| crystal | symmetry | functional | highest plasma frequency [eV] |
|---|---|---|---|
| Zr₃AsPd₃S₅ | No. 115 | ML-r²SCAN+rVV10 | 3.12 |
| PSr2Ni2 | I-42d | ML-r²SCAN | 3.72 |
| Ba₂ZrTaTi₁₂O₂₉ | No. 12 | ML-r²SCAN | 1.25 |
| Ni₇Sn₂Ru₄Pt₇ | No. 164 | ML-r²SCAN | 4.11 |
| Y₄Mn₆CrSe₅ | No. 189 | ML-r²SCAN | 1.97 |
| Mn₂FeBa₉ | No. 123 | ML-r²SCAN | 1.56 |
| CaPtSnP₂ | No. 119 | ML-r²SCAN | 3.28 |
| Sr₃Sn₉BiPd₂ | No. 59 | ML-r²SCAN | 4.08 |
| ScNb2Al | P4/mmm | ML-r²SCAN | 3.91 |
| Hf₂IrPtIn₄ | No. 38 | ML-r²SCAN | 3.87 |
| Sc₂InCu | No. 123 | ML-r²SCAN | 4.28 |
| Sr₄Mg₃Zn | No. 123 | ML-r²SCAN | 4.35 |
| VCr₃Al₂ | No. 99 | ML-r²SCAN | 3.39 |
| PbPdCuAu | No. 119 | ML-r²SCAN | 6.31 |
| Mg3AgAl12 | P4/mmm | ML-r²SCAN | 8.94 |
| Y₃Ta₇Bi₃S₇ | No. 65 | ML-r²SCAN | 3.34 |
| CrPd₆Sn | No. 123 | ML-r²SCAN | 3.48 |
| Er2NiIr | P21/m | ML-r²SCAN | 4.24 |
| V₅Mo₄Au | No. 123 | ML-r²SCAN | 4.58 |
| Y₂PdSn₆ | No. 65 | ML-r²SCAN | 5.43 |
| Hf₃PtCl | No. 63 | ML-r²SCAN | 3.82 |
| Mg₄ZnGa₃ | No. 47 | ML-r²SCAN | 9.26 |
| CrCoGa | No. 8 | ML-r²SCAN | 2.99 |
| Sc₂CO | No. 166 | ML-r²SCAN | 0.81 |
| Th2TaIn3Pd4 | P-4m2 | ML-r²SCAN | 3.64 |
| La₃Y₃Cu₄Rh₁₄ | No. 139 | ML-r²SCAN | 3.41 |
| La₂GeS | No. 166 | ML-r²SCAN+rVV10 | 1.70 |
| SrHfMgInCo₄ | No. 166 | ML-r²SCAN | 2.76 |
| Sr2Au3AlSn4 | P-4m2 | ML-r²SCAN | 5.04 |
| Sr₂Ta₂CuNi₇Pt₃ | No. 12 | ML-r²SCAN | 2.99 |
| La₂SiTe | No. 59 | ML-r²SCAN+rVV10 | 1.06 |
| CaRuIrAs₂ | No. 119 | ML-r²SCAN | 4.30 |